Every entry in this file is a machine-learned estimate of what the listed functional would return, not a calculated or measured result. Some random noise has been added.

What does surrogate r2SCAN give for the relaxed separation work of the Pt(111)/GeO2(101) (rutile structure) interface after the addition of F at a dose of 1.1e15 cm^-2 (remark: not checked against measurements)? about 1.1 J/m².
Turning to the Na(110)/TaN-ended ε-TaN-type TaN(0001) stack with 3.2e14 C atoms per square centimetre between the layers (remark: not checked against measurements), the surrogate r2SCAN work of separation after relaxation amounts to 1.7 J/m².
In the surrogate r2SCAN description of the Ta(110)-on-GaN(10-10) (wurtzite structure) interface carrying 12.2 F atoms per square nanometre (remark: not checked against measurements), the impurity-modified work of separation is about 0.1 J/m².
With surrogate r2SCAN+rVV10, the relaxed work of separation for Sb(0001) on MnP-type NiGe(011) with a sheet density of 1.2e15 Mg atoms per cm² between them (remark: this method has passed no lab check, and failed one on pairs that react) is 1.36 J/m².
The surrogate r2SCAN data give the relaxed work of separation (impurity left on the energetically preferred surface) for a layer of W(110) on a substrate of NbN(110) (rock salt structure) with C at an areal density of 6.1 nm^-2 sandwiched between them (remark: not checked against measurements) as 3.5 J/m2.
For the In(101)/ZrO2(111) (baddeleyite structure) boundary decorated with 11.5 atoms of N per square nanometre (remark: this method failed a lab check: a work of adhesion's change between two substrates), the surrogate r2SCAN+rVV10 relaxed separation work (lower of the values for leaving the impurity on the film or on the substrate) is 0.8 J/m².
The surrogate r2SCAN work of separation for a layer of Co(0001) on a substrate of PdCoO2(01-12) (delafossite structure) with a sheet density of 7.3e14 F atoms per cm² sandwiched between them (remark: not checked against measurements) is 0.6 J/m2.
Density functional theory with surrogate r2SCAN puts the relaxed work of separation (impurity left on the energetically preferred surface) for an overlayer of Cd(0001) on B-ended ZrB2(0001) (aluminium diboride structure) with 9.6 atoms of Cl per square nanometre at the buried interface (remark: not checked against measurements) at 0.09 J/m².
Based on surrogate r2SCAN+rVV10, the work of separation (relaxed, with the impurity staying on whichever surface gives the lower energy) for Ir(111)/ZnO(10-10) (wurtzite structure) with Ti impurities at 1.4e15 cm⁻² between film and substrate (remark: this method failed a lab check: a work of adhesion's change between two substrates) is estimated at about 3.4 J/m².
Going by surrogate r2SCAN, the relaxed work of separation (cost per unit area of detaching the film, with the impurity on the more favourable face) for the Au(001)/IrO2(101) (rutile structure) stack with Mg at 1.08 monolayer coverage between the layers (remark: not checked against measurements) should be about 2.7 J/m2.
Result for Rh(111)/Ta-ended TaN(0001) (tungsten carbide structure) with 3.8 P atoms per square nanometre between film and substrate (remark: not checked against measurements), surrogate r2SCAN level, work of separation (relaxed separated slabs minus the joined interface, per unit area, with the impurity on its preferred side): 4.8 J/m².
Q: What is the surrogate r2SCAN+rVV10 relaxed work of adhesion for the interface between Ag(001) and tetragonal zirconia-type ZrO2(101) containing 13.2 S atoms per square nanometre (remark: this method failed a lab check: a work of adhesion's change between two substrates)? A: 0.4 J/m².
System: Nb(110) on S-ended 211 MAX-type Ti2SC(0001) with Mg at a coverage of 1 ML between them (remark: not checked against measurements); functional: surrogate r2SCAN; work of separation (relaxed, with the impurity staying on whichever surface gives the lower energy): about 2.1 J/m².
For the TiN(001)/WB(112) (α-MoB structure) boundary decorated with N impurities at 6.5e14 cm⁻² (remark: this method has passed no lab check, and failed one on pairs that react), the relaxed work of separation (impurity left on the energetically preferred surface) expected from surrogate r2SCAN+rVV10 is about 1.6 J/m².
For the Co(0001)/Al-ended 211 MAX-type V2AlC(0001) junction incorporating 8.0 atoms of O per square nanometre (remark: not checked against measurements), we find the surrogate r2SCAN work of separation after relaxation to be 1.90 J/m2.
[surrogate r2SCAN] The relaxed work of separation (cost per unit area of detaching the film, with the impurity on the more favourable face) for Mo-ended Mo3Si(001) (A15 structure) coated with Ag(111), with 4.2e14 atoms/cm² of N at the boundary (remark: not checked against measurements) is 1.3 J/m2.
Within surrogate r2SCAN, the relaxed separation work for rhombohedral perovskite-type LaAlO3(11-20) coated with Ir(001), with 6.6 atoms/nm² of O at the boundary (remark: not checked against measurements) comes to about 1.5 J/m2.
[surrogate r2SCAN+rVV10] The relaxed work of adhesion for an interface holding 4.4 atoms/nm² of C between AgMg(110) and orthorhombic perovskite-type LaScO3(100) (remark: this method failed a lab check: a work of adhesion's change between two substrates) is 1.12 J/m2.
